Surrogate-model predictions for real and hypothetical materials (not calculations).

cubic copper [Fm-3m], V at infinite dilution
functional: ML-r2SCAN
heat of solution from its element: 0.81 eV

monoclinic MnBaRbS$_{4}$ [P2$_{1}$/m]
functional: ML-r2SCAN
mean lattice thermal conductivity with one isotope of each element at 300 K by the Boltzmann equation in r2SCAN: 0.52 W/(m K)

ScGeS [P4/nmm]
functional: ML-r2SCAN
predicted band gap: 0.00 eV

orthorhombic BeLiNaCl$_{4}$ [Fddd]
functional: ML-r2SCAN+D4
static dielectric constant: 6.21

monoclinic Al$_{3}$MnO$_{7}$ [P2$_{1}$]
functional: ML-r2SCAN+U
predicted band gap: 0.45 eV

Bi(0001) coating on spinel-structured ZnGa$_{2}$O$_{4}$(001)
functional: ML-r2SCAN+rVV10
remark: this method failed a lab check
work of separation: 0.49 J/m²

Ag2CaGeTe4 [I-4], (101) surface
functional: ML-r2SCAN+D4
surface energy: 0.31 J/m²

NbSe$_{2}$/monolayer MoSSe (S side down) contact
functional: ML-r2SCAN+rVV10 with HSE06 band edges
remark: this method failed a lab check
electron barrier: 1.18 eV

MnRuRh2GaSi [P3m1], (10-12) surface
functional: ML-RPBE
adsorption energy of C by RPBE: 2.11 eV

BaSm2CuO5 [P4/mbm], Zr on Sm's site
functional: ML-HSE06
remark: further charges may be stable; 4f levels left out
transition level above valence band (0/-1): 3.29 eV

tetragonal Al$_{2}$AgLiS$_{4}$ [I-4]
functional: ML-r2SCAN
electron effective mass: 0.33 electron masses

Hf$_{3}$Ge$_{2}$(110) on a hexagonal MoS$_{2}$(0001) substrate
functional: ML-r2SCAN+rVV10 with HSE06 band edges
remark: this method failed a lab check
electron barrier: 0.63 eV

Au(001) coating on Sr-terminated orthorhombic perovskite-structured SrHfO$_{3}$(101)
functional: ML-r2SCAN+rVV10
remark: this method failed a lab check
work of separation: 0.96 J/m²

Lu3La11B4 [P6/mmm], (0001) surface
functional: ML-RPBE
adsorption energy of H2O by RPBE: -0.61 eV

FeCo(110) on a Ca$_{4}$As$_{2}$O(001) substrate
functional: ML-r2SCAN+rVV10 with HSE06 band edges
remark: this method failed a lab check
electron barrier: 0.29 eV

tetragonal In$_{5}$AgO$_{8}$ [P-42m], antisite In on the Ag sublattice, in the growth that favours it most
functional: ML-r2SCAN+rVV10 with HSE06 band edges
remark: further charges may be stable
formation energy with Fermi level in mid gap: -1.05 eV

monoclinic NbCsS$_{6}$ [C2/c]
functional: ML-r2SCAN
mean lattice thermal conductivity with one isotope of each element at 300 K by the Boltzmann equation in r2SCAN: 0.79 W/(m K)

β-In$_{0.5}$Al$_{0.5}$GaO$_{3}$/β-AlGa$_{0.5}$In$_{0.5}$O$_{3}$ on a (001) β-Al$_{0.25}$Ga$_{1.75}$O$_{3}$ substrate
functional: an ML model of a dielectric-dependent hybrid + spin-orbit coupling
remark: this method failed a lab check
electron barrier from the first layer into the second: 0.17 eV

In0.1875Ga0.8125P/In0.4375Ga0.5625P on InP(001)
functional: ML-HSE06 + spin-orbit coupling
remark: this method failed a lab check
electron barrier from the first layer into the second: 0.03 eV

Ge/Zn0.5625Cd0.4375S0.6875Se0.3125 on Si0.25Ge0.75(110)
functional: ML-HSE06 + spin-orbit coupling
remark: this method failed a lab check
electron barrier from the first layer into the second: -0.24 eV

TmOI(001)/ThP(100) interface
functional: ML-r2SCAN+rVV10
remark: this method failed a lab check
work of separation: 0.43 J/m²

IrY gate electrode on a-ZrO$_{2}$, with 7 interfacial O atoms per nm²
functional: ML-r2SCAN
remark: a learned potential made the glass
unrelaxed work of separation: 3.63 J/m²

SrZr0.5Hf0.5O3/BaTi0.25Ge0.75O3 on KSbO3(001)
functional: an ML model of a dielectric-dependent hybrid + spin-orbit coupling
remark: this method failed a lab check
electron barrier from the first layer into the second: -2.23 eV

Ti$_{2}$N–Si(001) interface
functional: ML-r2SCAN
interface energy: 1.28 J/m²

NiVO(AsO4) [Pnma]
functional: ML-r2SCAN+U
formation energy: -1.77 eV per atom

LiNi2Cu2 [I4/mmm]
functional: ML-r2SCAN
phonon-limited resistivity at 300 K: 5.1 μΩ cm

cubic CW$_{2}$O$_{8}$ [P2$_{1}$3]
functional: ML-r2SCAN
static dielectric constant: 9.2

Ca9La6Tl3In2Ni5 [C222]
functional: ML-r2SCAN
plasma frequency: 1.72 eV

LuZrSc2InCo9B6 [P4mm]
functional: ML-HSE06
predicted band gap: 0.00 eV

triclinic Cl$_{2}$H$_{10}$K$_{2}$B$_{2}$P$_{4}$O$_{18}$ [P-1]
functional: ML-HSE06
electronic permittivity: 2.23

trigonal VMnLiF$_{6}$ [P321]
functional: ML-r2SCAN+U
bulk modulus: 79 GPa

monoclinic Y$_{6}$O$_{5}$ [C2/m]
functional: ML-r2SCAN
shear modulus: 70 GPa